According to ML-HSE06, tetragonal ordered LiIn0.5Ga0.5S2 [I-4] has an estimated band gap of 3.68 eV.
According to ML-DD-RSH-CAM with spin-orbit coupling, cubic ordered Sr0.5Ca0.5Hf0.5Zr0.5O3 [F-43m] has an estimated band gap of 6.51 eV.
According to ML-HSE06, monoclinic CeLi2Se3 [C2/m] has an estimated band gap of 1.85 eV.
At the ML-HSE06 level, orthorhombic AuAg2Na2Ba2Rb4Cl11 [Imma] shows an estimated band gap of 3.70 eV.
At the ML-HSE06 level, cubic TaLaRa2O6 [Fm-3m] shows an estimated band gap of 5.00 eV.
According to ML-HSE06, monoclinic Mg2GeF8 [C2/m] has an estimated band gap of 8.08 eV.
At the ML-HSE06 level, triclinic Nb2CuO6 [P-1] shows an estimated band gap of 3.77 eV.
According to ML-HSE06, orthorhombic Mg8Cu4GeBi [Cmmm] has an estimated band gap of 0.00 eV.
At the ML-GW (G0W0@HSE06) level, tetragonal Al3TmC3 [P4_2/nmc] (remark: 4f levels left out) shows an estimated band gap of 0.84 eV.
At the ML-HSE06 level, orthorhombic Sn2SrP2 [Cmc2_1] shows an estimated band gap of 0.85 eV.
According to ML-HSE06, Cu3(AsO4)2 [P1] has an estimated band gap of 3.66 eV.
At the ML-G0W0 with spin-orbit coupling level, ZnPdPt2S4 [C2] shows an estimated band gap of 0.75 eV.
At the ML-HSE06 level, orthorhombic Sn3CdMg2O12H6 [Pnc2] shows an estimated band gap of 3.95 eV.
According to ML-HSE06, tetragonal V2NbBa7SbN [I-4m2] has an estimated band gap of 0.00 eV.
According to ML-HSE06, Mg3C4O10(O2) [P-1] has an estimated band gap of 5.79 eV.
According to ML-HSE06, monoclinic YCaLiBa5Cl16 [C2] has an estimated band gap of 6.42 eV.
At the ML-HSE06 level, tetragonal Sn2Cu10Sb4S13 [I-42m] shows an estimated band gap of 1.33 eV.
According to ML-HSE06, orthorhombic ordered In0.5Ga0.5Pd2Cl4O4 [Amm2] has an estimated band gap of 0.73 eV.
According to ML-DD-RSH-CAM with spin-orbit coupling, rhombohedral ZrAl3BeN5 [R3m] has an estimated band gap of 3.57 eV.
At the ML-HSE06 level, LiHg2Zn2AlS6 [I-42d] shows an estimated band gap of 2.54 eV.
At the ML-HSE06 level, cubic CeBaP2 [Fd-3m] shows an estimated band gap of 1.07 eV.
According to ML-HSE06, cubic NpYTl2O6 [Fm-3m] has an estimated band gap of 1.99 eV.
According to ML-HSE06, Rb2Ba10Si4O19 [P4/m] has an estimated band gap of 4.70 eV.
At the ML-HSE06 level, C15H12ClN5O [P21] shows an estimated band gap of 3.80 eV.